Surrogate-model predictions for materials that may not exist.

Sr2Zn4GeAl3 (P-4m2, #115) by ML-r2SCAN => absorption cross section per unit volume of a small sphere in water from 700 to 1350 nm 6.79 μm²/μm³
GeMoSe5 (R3m, #160) by ML-r2SCAN+rVV10 => absorption cross section per unit volume of a small sphere in water from 700 to 1350 nm 3.72 μm²/μm³
ScB2Mo3O4 (P-62m, #189) by ML-r2SCAN => absorption cross section per unit volume of a small sphere in water from 700 to 1350 nm 4.84 μm²/μm³
SrIrGa3Al (Pmma, #51) by ML-r2SCAN => absorption cross section per unit volume of a small sphere in water from 700 to 1350 nm 4.52 μm²/μm³
Ca2TiIn6 (P-3m1, #164) by ML-r2SCAN => absorption cross section per unit volume of a small sphere in water from 700 to 1350 nm 4.34 μm²/μm³
Ba2TiPd3Ge4 (P-4m2, #115) by ML-r2SCAN => absorption cross section per unit volume of a small sphere in water from 700 to 1350 nm 6.31 μm²/μm³
SrAg2Ni4 (Cmmm) by ML-r2SCAN => absorption cross section per unit volume of a small sphere in water from 700 to 1350 nm 5.42 μm²/μm³
ScAg4S8 (R-3m) by ML-r2SCAN => absorption cross section per unit volume of a small sphere in water from 700 to 1350 nm 9.6 μm²/μm³
Zn2CuN (Cmcm, #63) by ML-r2SCAN => absorption cross section per unit volume of a small sphere in water from 700 to 1350 nm 6.21 μm²/μm³
TiV2B6 (P6/mmm, #191) by ML-r2SCAN => absorption cross section per unit volume of a small sphere in water from 700 to 1350 nm 4.92 μm²/μm³
AgAu2S2 (I4/mmm, #139) by ML-r2SCAN => absorption cross section per unit volume of a small sphere in water from 700 to 1350 nm 13.5 μm²/μm³
Hf3Ga6Sn (Pm, #6) by ML-r2SCAN => absorption cross section per unit volume of a small sphere in water from 700 to 1350 nm 3.89 μm²/μm³
Y28Ag3Ge15Au3 (Imm2, #44) by ML-r2SCAN => absorption cross section per unit volume of a small sphere in water from 700 to 1350 nm 5.67 μm²/μm³
Y2NbPd9 (P4/mmm, #123) by ML-r2SCAN => absorption cross section per unit volume of a small sphere in water from 700 to 1350 nm 2.24 μm²/μm³
HfMo2Pd (P4mm, #99) by ML-r2SCAN => absorption cross section per unit volume of a small sphere in water from 700 to 1350 nm 3.57 μm²/μm³
Hf2Zn4SnPRh8 (P3m1, #156) by ML-r2SCAN => absorption cross section per unit volume of a small sphere in water from 700 to 1350 nm 4.68 μm²/μm³
Hf2BBi3 (P-4m2) by ML-r2SCAN => absorption cross section per unit volume of a small sphere in water from 700 to 1350 nm 5.25 μm²/μm³
RbHf4N5 (R-3m, #166) by ML-r2SCAN => absorption cross section per unit volume of a small sphere in water from 700 to 1350 nm 9.3 μm²/μm³
Ta2Pd9Te (P4/mmm, #123) by ML-r2SCAN => absorption cross section per unit volume of a small sphere in water from 700 to 1350 nm 2.99 μm²/μm³
UCo4Sn (F-43m, #216) by ML-r2SCAN => absorption cross section per unit volume of a small sphere in water from 700 to 1350 nm 3.00 μm²/μm³
Zr5Zn2Ga5Cu2Pt3Au3 (I4/mmm) by ML-r2SCAN => absorption cross section per unit volume of a small sphere in water from 700 to 1350 nm 4.84 μm²/μm³
Cu5Te2S2 (C2/m, #12) by ML-r2SCAN => absorption cross section per unit volume of a small sphere in water from 700 to 1350 nm 13.4 μm²/μm³
Pd4Mg5 (Immm, #71) by ML-r2SCAN => absorption cross section per unit volume of a small sphere in water from 700 to 1350 nm 3.06 μm²/μm³
Ba6Sr24TaCo3Ni3 (I4/mmm) by ML-r2SCAN => absorption cross section per unit volume of a small sphere in water from 700 to 1350 nm 8.36 μm²/μm³
ordered YHf0.5Zr1.5MgN (P4/mmm, #123) by ML-r2SCAN => absorption cross section per unit volume of a small sphere in water from 700 to 1350 nm 6.17 μm²/μm³
Y6In5As (Cmmm, #65) by ML-r2SCAN => absorption cross section per unit volume of a small sphere in water from 700 to 1350 nm 4.83 μm²/μm³
Ti5Rh6Sc (Immm) by ML-r2SCAN => absorption cross section per unit volume of a small sphere in water from 700 to 1350 nm 5.04 μm²/μm³
SrMgY2In4 (R-3m, #166) by ML-r2SCAN => absorption cross section per unit volume of a small sphere in water from 700 to 1350 nm 4.87 μm²/μm³
Zr2Zn3InCu6S12 (I-42m, #121) by ML-r2SCAN => absorption cross section per unit volume of a small sphere in water from 700 to 1350 nm 1.90 μm²/μm³
Ag2Ga3H (P21/m, #11) by ML-r2SCAN => absorption cross section per unit volume of a small sphere in water from 700 to 1350 nm 3.24 μm²/μm³
Tl8Co3Cu2Rh3 (Fmmm, #69) by ML-r2SCAN => absorption cross section per unit volume of a small sphere in water from 700 to 1350 nm 4.02 μm²/μm³
Ca4PdN (C2/c, #15) by ML-r2SCAN => absorption cross section per unit volume of a small sphere in water from 700 to 1350 nm 12.3 μm²/μm³